Recall that the ML-estimated hardness H of ErCr0.94Y0.06B4 is 28.2 GPa.
Recall that the ML-estimated hardness H of B1.09P0.01Rh is 12.7 GPa.